Surrogate-model predictions

[ML-estimated HSE06] monoclinic ZrO2, Ca_Zr-Se_O complex (remark: shallow levels aren't counted): 0/-2 charge-state transition energy above the VBM = 2.28 eV
[estimated HSE06] monoclinic HfO2 (P21/c), S_O-Y_Hf complex (remark: shallow levels aren't counted): (+1/-1) level measured from the valence band maximum = 2.29 eV
[estimated HSE06] zinc-blende GaAs, interstitially diffusing Co with charge 0: migration barrier = 0.27 eV
[estimated HSE06] β-Ga2O3, Si atom occupying an O site beside substitutional I on the O sublattice: association energy for I_O(+1) + Si_O(0) → I_O–Si_O(+1) = 0.54 eV
[surrogate HSE06] 4H-SiC, Ga on C's site next to Ti on Si's site (remark: shallow levels aren't counted): 0/-1 thermodynamic level (from VBM) = 1.4 eV
[ML-predicted HSE06] silicon, nearest-neighbour pair of In occupying one Si site and O occupying one Si site: energy lowering upon pairing, In_Si(-1) + O_Si(+1) → In_Si–O_Si(0) = 1.78 eV
[ML-predicted HSE06] wurtzite AlN, nearest-neighbor pair of an extra, interstitial Li atom and substitutional Sc on the Al sublattice: binding energy with the Fermi level at the conduction band's bottom = 0.85 eV
[ML-HSE06] Ge, Mn_i(+2), diamond-cubic: migration enthalpy = 0.51 eV
[estimated HSE06] bixbyite In2O3 (Ia-3), Si_In-Cu_i pair: binding energy (positive if they attract) (Si_In(+1) + Cu_i(+1) → Si_In–Cu_i(+2)) = 0.36 eV
[ML-HSE06] zinc-blende InP, one P atom in place of a host In atom immediately neighbouring K at an interstitial site: binding energy at E_F = the valence band's top = -0.55 eV
[ML-predicted HSE06] α-quartz SiO2 (P3221), vacancy of Si next to interstitial H: binding energy (positive if they attract) (v_Si(-2) + H_i(+1) → v_Si–H_i(-1)) = 4.68 eV
[ML-estimated HSE06] zinc-blende ZnS (F-43m), 1NN complex of Li substituting for Zn with a single N interstitial: binding energy with the Fermi level at mid-gap = 0.15 eV
[ML-predicted HSE06] alpha-GaN, Ca_Ga-Hf_Ga complex: neutral complex dissociation energy = 3.28 eV
[ML-predicted HSE06] alpha-Al2O3 (R-3c), Re on Al's site next to interstitial Ni: binding energy for Re_Al(+2) + Ni_i(+2) → Re_Al–Ni_i(+4) = -1.54 eV
[ML-HSE06] rock-salt MgO, complex of a zirconium atom occupying a magnesium site and a chromium interstitial (remark: shallow levels aren't counted): +4/+3 ionization level above the VBM = 2.25 eV
[ML-predicted HSE06] zinc-blende ZnTe, Nb_Zn-H_i complex (remark: shallow levels aren't counted): ε(-1/-2) above the valence band maximum = 2.21 eV